Estimates, from a fitted model

Columns: ML-estimated melting point [kelvins]; ML-estimated bulk modulus [GPa]; ML-estimated Debye temperature θ_D [K]
Ni2Sn3 1100 109 280
Sc3Si2 (P4/mbm, #127) 2100 94 510
CCe 2100 88 290
F (Cmce, #64) 76 3.89 150
I3K2Li 780 13.9 140
Rh3Ti5 1800 177 390
La6O10Sr 2400 117 380
MnTi2 (P63/mmc, #194) 1600 132 430